Values estimated by a neural network for materials that may not exist (not simulated directly)

With ML-r2SCAN, we obtain for the (0001) surface of MgY2C2 (P-3m1) a surface energy per unit area of 0.75 J/m2.